Estimated by a model fitted to DFT

compound; symmetry; case; functional; remark; result
crystalline InGaZnO4, with Ga and Zn ordered in rows; -; complex of Sb in place of one Ga atom and a Be_i interstitial; ML-predicted HSE06; shallow levels aren't counted; (+4/+2) level measured from the valence band maximum 2.58 eV
wurtzite GaN; P63mc; complex of a Ge_Ga substitution and Ta at a Ga site; ML-predicted HSE06; shallow levels aren't counted; +2/+1 ionization level above the VBM 2.51 eV